Every entry in this file is a machine-learned estimate of what the listed functional would return, not a calculated or measured result. Some random noise has been added.

The defect-pair binding energy that estimated HSE06 assigns to the first-neighbour pair formed by the Mn_i defect and the B_i defect in SiGe, ordered as zinc blende (the real alloy is random) (remark: all defects neutral) is about 2.6 eV.
Using estimated HSE06, we find that the binding energy (separated minus paired, all defects neutral) for an extra Ta atom between lattice sites immediately neighbouring La occupying one Ge site in SiGe, ordered as zinc blende (the real alloy is random) is 2.5 eV.
The estimated HSE06 attachment energy (one extra neutral interstitial joining a neutral cluster, positive if bound) for the S_i defect added to a dopant-vacancy complex of composition Bi2V in Ge (Fd-3m) is 2.1 eV.
The pair binding energy (energy of the isolated neutral defects minus that of the neutral pair) obtained with estimated HSE06 for a pair of adjacent defects in Si (Fd-3m) comprising interstitial Co and an interstitial S atom is 1.6 eV.
For the pair dissociation energy (energy needed to split the neutral pair into isolated neutral defects) of the Al-on-Ge substitution directly beside Sc occupying one Ge site in SiGe, ordered as zinc blende (the real alloy is random), estimated HSE06 yields 0.5 eV.
We report the estimated HSE06 total association energy (energy released when the vacancy and all dopants come together, all species neutral) for a complex of one vacancy and one Sb and two Zn on adjoining lattice sites in silicon as 5.54 eV.
Evaluating the attachment energy (one extra neutral interstitial joining a neutral cluster, positive if bound) for the defect in silicon made by adding one Ti atom in an interstitial position to the vacancy-centred Bi2V cluster with estimated HSE06 gives about 2.4 eV.
If estimated HSE06 is used for a vacancy with one C and two Bi on neighbouring lattice sites in Ge, the resulting total complex binding energy (summed formation energies of the neutral constituents minus that of the neutral cluster) is 3.2 eV.
Estimated total binding energy (fully separated minus clustered, neutral charge states throughout) for a vacancy decorated with two N and one P on adjacent substitutional sites in Ge (Fd-3m) (estimated HSE06): 5.0 eV.
For the neutral-state binding energy of the first-neighbour pair formed by a single Li atom replacing Ge and a single Pd interstitial in SiGe, ordered as zinc blende (the real alloy is random), estimated HSE06 yields 3.4 eV.
In the estimated HSE06 description of an extra O atom between lattice sites added to a monovacancy with three Zn substituted in its first shell in Si (Fd-3m), the sequential binding energy (energy with which the preformed neutral cluster holds one further neutral interstitial) is about 2.4 eV.
For reference, the estimated HSE06 binding energy (drop in energy from two distant neutral defects to one neutral pair) for germanium containing the Au_i defect and an interstitial C atom as nearest neighbours is 1.42 eV.
The table lists the estimated HSE06 defect-pair binding energy for the nearest-neighbour pair of one Ru atom in place of a host Ge atom and Sn at a site normally held by Ge in germanium (remark: all defects neutral) as 0.3 eV.
Property: attachment energy (one extra neutral interstitial joining a neutral cluster, positive if bound); system: the SbV cluster in silicon after capturing a single Al interstitial; estimated HSE06 value: 5.5 eV.
In this work, the defect-pair binding energy (all species neutral, positive for attraction) for one O atom in an interstitial position and an extra Mn atom between lattice sites on neighbouring sites in SiGe, ordered as zinc blende (the real alloy is random) at the estimated HSE06 level is 0.6 eV.
